# ML estimates (not calculations)

tetragonal copper dialuminide (211) on a rhombohedral trinickel diselenide (10-11) substrate
functional: ML-r2SCAN+rVV10
remark: this method failed a lab check
work of separation: 1.70 J/m²

perovskite yttrium scandate (001) on a tetragonal SrAu2O4(100) substrate
functional: ML-r2SCAN+rVV10
remark: this method failed a lab check
work of separation: 2.33 J/m²

oP10-CrB4(001) on a tetragonal CoPt(101) substrate
functional: ML-r2SCAN+rVV10
remark: this method failed a lab check
work of separation: 4.32 J/m²

cubic calcium selenide (100) on a tetragonal hafnium dihydride (101) substrate
functional: ML-r2SCAN+rVV10
remark: this method failed a lab check
work of separation: 0.84 J/m²

tetragonal tungsten trioxide (001) on an orthorhombic AlGaN2(010) [wurtzite (10-10)] substrate
functional: ML-r2SCAN+rVV10
remark: this method failed a lab check
work of separation: 0.74 J/m²

silicon carbide (110) [F-43m] on a bcc tungsten(110) substrate
functional: ML-r2SCAN+rVV10
remark: this method failed a lab check
work of separation: 4.72 J/m²

P42/n Zr3Ge(110) on Pnnm PtO2(110)
functional: ML-r2SCAN+rVV10
remark: this method failed a lab check
work of separation: 6.87 J/m²

hexagonal tantalum disilicide (10-11) on a tetragonal Ba2ZrO4(001) substrate
functional: ML-r2SCAN+rVV10
remark: this method failed a lab check
work of separation: 1.27 J/m²

WC-type molybdenum phosphide (10-10) on a monoclinic tantalum oxynitride (111) substrate
functional: ML-r2SCAN+rVV10
remark: this method failed a lab check
work of separation: 1.33 J/m²

rhombohedral GST124(0001) on a rhombohedral Bi4Se3(0001) substrate
functional: ML-r2SCAN+rVV10
remark: this method failed a lab check
work of separation: 0.34 J/m²

rhombohedral trinickel diselenide (10-11) on an orthorhombic Te2SO7(110) substrate
functional: ML-r2SCAN+rVV10
remark: this method failed a lab check
work of separation: 0.38 J/m²

I41/a CaMoO4(001) on R-3c Al2O3(01-12)
functional: ML-r2SCAN+rVV10
remark: this method failed a lab check
work of separation: 1.56 J/m²

rhombohedral nickel(II) sulfide (11-20) on a titanium disilicide (010) [Cmcm] substrate, fit 2
functional: ML-r2SCAN+rVV10
remark: this method failed a lab check
work of separation: 2.78 J/m²

orthorhombic antimony trisulfide (100) on a hexagonal molybdenum ditelluride (0001) substrate
functional: ML-r2SCAN+rVV10
remark: this method failed a lab check
work of separation: 0.26 J/m²

tetragonal rubidium tetrafluoroaluminate (001) on a monoclinic indium tantalate (010) substrate
functional: ML-r2SCAN+rVV10
remark: this method failed a lab check
work of separation: 0.22 J/m²

hexagonal cadmium selenide (10-10) on a tetragonal lanthanum copper oxyselenide (100) substrate
functional: ML-r2SCAN+rVV10
remark: this method failed a lab check
work of separation: 0.65 J/m²

tetragonal Ti4O5(001) on a c-BN(100) substrate
functional: ML-r2SCAN+rVV10
remark: this method failed a lab check
work of separation: 3.23 J/m²

cementite-type Cr3C(010) on a monoclinic manganese phosphorus trisulfide (001) substrate
functional: ML-r2SCAN+rVV10
remark: this method failed a lab check
work of separation: 3.01 J/m²

monoclinic arsenic telluride (001) on an α-GaGeTe(0001) substrate, fit 2
functional: ML-r2SCAN+rVV10
remark: this method failed a lab check
work of separation: 0.23 J/m²

fluorite calcium fluoride (111) on an orthorhombic Y3TaO7(110) substrate
functional: ML-r2SCAN+rVV10
remark: this method failed a lab check
work of separation: 1.47 J/m²

Pm-3m VRh3(100) on R-3m AgInO2(01-12)
functional: ML-r2SCAN+rVV10
remark: this method failed a lab check
work of separation: 2.68 J/m²

L10 platinum manganese (110) on an anti-PbCl2-type cesium sulfide (001) substrate, fit 2
functional: ML-r2SCAN+rVV10
remark: this method failed a lab check
work of separation: 0.91 J/m²

Pm-3m ScRh3(111) on I4/mmm Ba4Sb2O(001)
functional: ML-r2SCAN+rVV10
remark: this method failed a lab check
work of separation: 1.55 J/m²

tetragonal tin(100) on a bcc tungsten(111) substrate, fit 2
functional: ML-r2SCAN+rVV10
remark: this method failed a lab check
work of separation: 3.36 J/m²